# A fitted model's guesses

We ran ML-r2SCAN+rVV10 on Fm-3m SrF2(110) on Ibam SiS2(010) (remark: this method failed a lab check) and found that its work of separation is 0.22 J/m^2.

We ran ML-r2SCAN+rVV10 on Pnma Mg2SiO4(100) on I41/a BaMoO4(001) (remark: this method failed a lab check) and found that its work of separation is 1.19 J/m^2.

We ran ML-r2SCAN+rVV10 on orthorhombic SrSn (010) grown on tetragonal Sr2TiO4 (001) (remark: this method failed a lab check) and found that its work of separation is 0.82 J/m^2.

When chalcopyrite AgAlTe2 (110) grown on orthorhombic Sr2Sn (100) is calculated with ML-r2SCAN+rVV10 (remark: this method failed a lab check), the work of separation is 1.15 J/m^2.